Machine-learning estimates, not calculations

beta-Ga2O3, complex of a C atom occupying an O site and an Y atom occupying a Ga site
functional: ML-predicted HSE06
association energy for C_O(+4) + Y_Ga(0) → C_O–Y_Ga(+4): -0.44 eV

LaAlO3, interstitially diffusing N, q = +1, rhombohedral
functional: ML-estimated HSE06
kinetic barrier to long-range diffusion: 1.9 eV

hexagonal La2O3 (P-3m1), Na atom occupying a La site paired with P in place of one La atom
functional: ML-estimated HSE06
remark: shallow levels aren't counted
transition level for 0/-2 relative to the VBM: 4 eV

Hf0.5Zr0.5O2 in hafnia's polar orthorhombic form, with Hf and Zr in alternate (001) planes, Sb on Hf's site next to interstitial H
functional: ML-predicted HSE06
complex binding energy, Sb_Hf(-1) + H_i(+1) → Sb_Hf–H_i(0): 0.51 eV

h-BN, C_B-Sn_B complex
functional: ML-estimated HSE06
binding energy (positive if they attract) (C_B(0) + Sn_B(-1) → C_B–Sn_B(-1)): 0.65 eV

NiSi, Ti on Si moving with a neighbouring V_Si, orthorhombic
functional: ML-estimated r2SCAN
diffusion barrier: 1.7 eV

monoclinic HfO2 (P21/c), W on the Hf sublattice next to W occupying one Hf site
functional: estimated HSE06
pair binding energy at total charge 0: 0.17 eV

bixbyite In2O3 (Ia-3), Si at an In site paired with Ti substituting for In
functional: ML-predicted HSE06
neutral-state association energy: -0.03 eV

wurtzite GaN (P63mc), Li on Ga's site next to Sb on Ga's site
functional: ML-HSE06
remark: shallow levels aren't counted
+1/0 level, VBM-referenced: 0.49 eV

3C-SiC, Ge_C substitution paired with S at a Si site
functional: ML-HSE06
remark: shallow levels aren't counted
transition level for +2/+1 relative to the VBM: 1.71 eV

bixbyite Sc2O3, P_Sc-Na_i pair
functional: surrogate HSE06
E_B (neutral): 1.33 eV

fluorite CaF2, Sn(i), q = +2
functional: ML-HSE06
migration barrier: 1.71 eV

rutile GeO2 (P42/mnm), nearest-neighbor pair of a carbon atom at an interstitial site and a Sb_Ge substitution
functional: estimated HSE06
binding energy (positive if they attract) (Sb_Ge(+1) + C_i(0) → Sb_Ge–C_i(+1)): 0.33 eV

zinc-blende CdTe (F-43m), nearest-neighbour configuration of a vacancy on the Te sublattice and I at a site normally held by Te
functional: surrogate HSE06
binding energy when E_F lies at the conduction band's bottom: 0.25 eV

zinc-blende SiGe (F-43m), Co at an interstitial site and an empty Ge lattice site side by side, an ordered alloy
functional: ML-predicted HSE06
binding energy for E_F pinned at the conduction band's bottom: 2.11 eV

Si2N2O (Cmc21), Sn_Si-Sn_Si pair
functional: ML-HSE06
binding energy (positive if they attract) (Sn_Si(-2) + Sn_Si(0) → Sn_Si–Sn_Si(-2)): 0.37 eV

cubic BAs, Sr on B's site next to a vacancy of B
functional: estimated HSE06
remark: shallow levels aren't counted
E(0/-1) − E_VBM: 0.9 eV

zinc-blende InP, Ti substituting for In and one Mn atom in an interstitial position on neighbouring sites
functional: ML-HSE06
pair binding energy (Ti_In(+1) + Mn_i(+1) → Ti_In–Mn_i(+2)): 0 eV

theta-Al2O3 (C2/m), complex of one B atom in place of a host Al atom and the F_O substitutional defect at nearest-neighbour separation
functional: ML-estimated HSE06
binding energy for E_F pinned at the valence band's top: -0.03 eV

alpha-SnO, vacancy left by a missing Sn atom immediately neighbouring the C-on-O substitution
functional: ML-estimated HSE06
binding energy (attraction positive) for C_O(+4) + v_Sn(-2) → C_O–v_Sn(+2): 3.64 eV

wurtzite AlN, first-neighbour pair formed by Zn occupying one Al site and N at an interstitial site
functional: surrogate HSE06
pair binding energy for a Fermi level at the valence band's top: 1.59 eV

cubic GaAs, single Al atom replacing Ga in the first coordination shell of the S-on-As substitution
functional: estimated HSE06
binding energy (positive if they attract) (Al_Ga(0) + S_As(+1) → Al_Ga–S_As(+1)): 0.07 eV

cuprite Cu2O, K_Cu-Sr_Cu complex
functional: surrogate HSE06
equilibrium binding energy at the valence band's top: 0.31 eV

tetragonal SrTiO3 (I4/mcm), 1NN complex of one Cl atom in an interstitial position with Fe on the Ti sublattice
functional: ML-HSE06
association energy for Fe_Ti(0) + Cl_i(+1) → Fe_Ti–Cl_i(+1): 0.34 eV

SiO2 (P3221), vanadium migration by the interstitial mechanism, α-quartz, charge 0
functional: ML-predicted DFT-r2SCAN
migration barrier: 0.84 eV

rutile TiO2 (P42/mnm), nearest-neighbor pair of an In_Ti substitution and substitutional aluminum on the titanium sublattice
functional: ML-HSE06
remark: shallow levels aren't counted
location of ε(0/-2) above the valence band edge: 0.61 eV

silicon, nearest-neighbour pair of the F_i defect and the Cr interstitial
functional: ML-HSE06
remark: shallow levels aren't counted
+2/0 ionization level above the VBM: 0.24 eV

bulk 2H-WS2, nearest-neighbor pair of substitutional Sr on the W sublattice and a Ge atom occupying a W site
functional: estimated HSE06
stabilization energy of the pair in Ge_W(-1) + Sr_W(-1) → Ge_W–Sr_W(-2): 0.53 eV

CuAu-I ordered InGaAs2 (P-4m2), complex of a Te_As substitution and a Be atom at an interstitial site, an ordered alloy
functional: ML-estimated HSE06
remark: shallow levels aren't counted
thermodynamic charge transition level (+3/+1) from the valence band: 0.4 eV

cubic Y2O3, complex of the V_O defect and a single Ag atom replacing Y at nearest-neighbour separation
functional: surrogate HSE06
remark: shallow levels aren't counted
energy of the 0/-1 transition above the valence band top: 3.83 eV

rutile SnO2, substitutional In on the Sn sublattice beside Ca on the Sn site
functional: surrogate HSE06
remark: shallow levels aren't counted
transition level above valence band (+1/0): 0.37 eV

wurtzite ZnO (P63mc), Cu_Zn-Zr_Zn complex
functional: estimated HSE06
binding energy when E_F lies at mid-gap: 0.15 eV